Estimates, from a fitted model

# ML-estimated high-frequency dielectric constant; ML-estimated polycrystalline bulk modulus [GPa]
TbCuO3 [Pnma] 7.9 158
LiNbSiS₅ 6.7 32.1
CsZnH3 3.0 13.1
Sc₂FeSe₄ 7.5 66
In(BSe₂)₃ 6.3 26.6
CsBaSb [P6̄2m] 7.4 17.8
RhAsO₄ 5.7 126
CeGaO₃ [R3̄c] 4.4 176
Y₂MnFeS₆ 8 69
AuS 10 34.7
Pb₀.₉Sn₀.₁I₂ 7.2 15.6
Li₆MgAgIBr₈ 3.2 23.2
InGa₁.₅B₀.₅N₃ 5.4 180
ClO₂ 3.0 10.0
RbBr₀.₂Cl₀.₈ 2.2 16.2
SrFe₂Ga₂O₇ 3.7 107
Sr₂SnHfO₆ 3.8 161
La2OsN2Cl4 5.2 47.9
Bi₀.₁₆Y₀.₈₄VO₄ 4.2 130
EuAl₃Zn₂O₈ 3.3 164
NaScBeF₆ 1.9 46.3
Zn₀.₂₅Co₀.₇₅Cu₂O₃ 7.3 128
BaAg₂SnO₄ [P3₁] 4.2 74
Mg₂SiS₄ 4.7 60